Machine-learning estimates, not calculations

[surrogate hybrid DFT (HSE06)] monoclinic ZrO2 (space group P21/c), Li on Zr's site next to Ti on Zr's site: pair binding energy (isolated defects minus complex) for neutral defects = 0.34 eV
[ML-hybrid DFT (HSE06)] β-gallia (space group C2/m), complex of B on the Ga site and Y on the Ga site: pair binding energy (isolated defects minus complex) for neutral defects = 0.37 eV